A fitted model's guesses for materials that may not exist:

With ML-r2SCAN meta-GGA, we obtain for intermetallic BaZn5Ga7 in Imm2 an interband ε2 (0.75 eV) of 129.